These calculated values have been blurred a little, so none is exact

Formula, Symmetry, Case, Method, Remark, Result
yttrium oxyfluoride, "R3̄m, #166", "yttrium-vacancy-assisted migration of yttrium-site tin, rhombohedral, doubly negative", approximate r2SCAN meta-GGA, -, migration energy barrier E_m parallel to the (0 0 1) plane 3.06 eV
lanthanum aluminate, "R3̄c, #167", "diffusion of interstitial potassium, rhombohedral, singly positive", approximate r2SCAN meta-GGA, -, energy barrier for three-dimensional migration 1.14 eV
titanium disilicide, "Fddd, #70", "silicon-vacancy-assisted migration of silicon-site phosphorus, C54", approximate r2SCAN meta-GGA, -, migration barrier along [1 0 0] 1.01 eV
tin monoxide, "P4/nmm, #129", "diffusion of interstitial arsenic, tetragonal, singly negative", approximate HSE06 hybrid DFT, -, migration energy barrier E_m parallel to the (0 0 1) plane 0.89 eV
BN, F-43m, "O migration by the vacancy mechanism, zinc-blende, on N's site, paired with a vacancy of N, charge +2", approximate r2SCAN meta-GGA, "The guest and the vacancy have formal charges of one sign, so they may repel, and be kept together only by the definition", energy barrier for three-dimensional migration 7.35 eV
gallium oxide, "C2/m, #12", "oxygen-vacancy-assisted migration of oxygen-site sulfur, β-phase, net charge 0", approximate r2SCAN meta-GGA, -, migration barrier along [0 1 0] 3.55 eV
ZnO, P63mc, "C migration by the vacancy mechanism, wurtzite, on O's site, paired with a vacancy of O, charge 0", approximate r2SCAN meta-GGA, -, energy barrier for three-dimensional migration 1.76 eV
gallium phosphide, -, "phosphorus-vacancy-assisted migration of phosphorus-site arsenic, singly negative", approximate r2SCAN meta-GGA, -, energy barrier for three-dimensional migration 2.26 eV
tungsten diselenide, "P6₃/mmc, #194", "diffusion of interstitial sodium, bulk 2H, singly positive", approximate HSE06 hybrid DFT, "r2SCAN's barrier changed by -0.11 eV from the smaller supercell to the larger, so it may not be converged in the cell's size", migration energy barrier E_m parallel to the (0 0 1) plane 1.24 eV
silicon carbide, "F4̄3m, #216", "diffusion of interstitial manganese, 3C, singly positive", approximate HSE06 hybrid DFT, "At the highest saddle the closed shell isn't the lowest electronic state; If the spin changes on the way, to 4 unpaired electrons, the barrier in r2SCAN could be as low as 2.45 eV; If the spin changes on the way, to 4 unpaired electrons, the barrier in HSE06 could be as low as 2.24 eV; If the spin changes on the way, to 2 unpaired electrons, the barrier in r2SCAN in the smaller cell could be as low as 3.25 eV", energy barrier for three-dimensional migration 4.07 eV
zirconia, "P2₁/c, #14", "diffusion of interstitial gold, monoclinic, singly negative", approximate r2SCAN meta-GGA, The r2SCAN search in 96 sites also met a path whose top is at only about 1.3 eV, migration energy barrier E_m parallel to the (1 0 0) plane 2.18 eV
yttrium fluoride, "Pnma, #62", "diffusion of interstitial carbon, orthorhombic, doubly negative, unpaired electrons: 2", approximate r2SCAN meta-GGA, -, migration barrier along [0 0 1] 0.66 eV
aluminum arsenide, -, "diffusion of interstitial copper, singly positive", approximate r2SCAN meta-GGA, -, energy barrier for three-dimensional migration 0.19 eV
alumina, "C2/m, #12", "diffusion of interstitial arsenic, θ-phase, singly negative", approximate HSE06 hybrid DFT, -, migration barrier along [0 1 0] 0.12 eV
LiTaO3, R3c, "Si migration by the interstitial mechanism, rhombohedral, charge +4", approximate r2SCAN meta-GGA, -, energy barrier for three-dimensional migration 2.23 eV
gold, -, gold-vacancy-assisted migration of gold-site indium, approximate r2SCAN meta-GGA, -, energy barrier for three-dimensional migration 0.6 eV
MgO, Fm-3m, "Cd migration by the vacancy mechanism, rock-salt, on Mg's site, paired with a vacancy of Mg, charge -2", approximate HSE06 hybrid DFT, -, energy barrier for three-dimensional migration 2.72 eV
cadmium telluride, -, "diffusion of interstitial arsenic, singly negative", approximate r2SCAN meta-GGA, -, energy barrier for three-dimensional migration 1.04 eV
MoS2, P63/mmc, "Zr migration by the interstitial mechanism, bulk 2H, charge 0", approximate r2SCAN meta-GGA, "In r2SCAN a form with the displaced host atom further from the guest, or the host further rearranged, lies up to 0.3 eV below the lowest compact form", migration energy barrier E_m parallel to the (0 0 1) plane 1.17 eV
gallium nitride, -, "diffusion of interstitial tungsten, doubly positive, unpaired electrons: 2", approximate r2SCAN meta-GGA, -, migration energy barrier E_m parallel to the (0 0 1) plane 1.1 eV
Sc2O3, Ia-3, "Zr migration by the interstitial mechanism, bixbyite, charge +2", approximate r2SCAN meta-GGA, -, energy barrier for three-dimensional migration 1.69 eV